Predictions of a model fitted to DFT for known or invented materials (not simulated directly).

melt-quenched amorphous phosphorus aluminum oxide (P₀.₇₅Al₀.₂₅O₂.₂₅) | ML-r²SCAN+rVV10 (remark: a learned potential made the glass) | elastic modulus (E): 57 GPa
melt-quenched amorphous bismuth lead zirconium oxide (Bi₀.₄₈Pb₀.₃₃Zr₀.₁₉O₁.₄₃) | ML-r²SCAN+rVV10 (remark: a learned potential made the glass) | elastic modulus (E): 39.9 GPa